Surrogate-model predictions (not simulated directly).

When ZnGa4Te5 (space group P3m1) is calculated with ML-HSE06+D3, the estimated band gap is 1.05 eV.
We ran ML-HSE06 on CeCu9BPt2Au5 (space group P6222) and found that its estimated band gap is 0.00 eV.
When LaHCl₂ (space group Cmcm) is calculated with ML-HSE06, the estimated band gap is 5.05 eV.
We ran ML-PBE0 on LaYO₃ (space group Pnma) and found that its estimated band gap is 7.14 eV.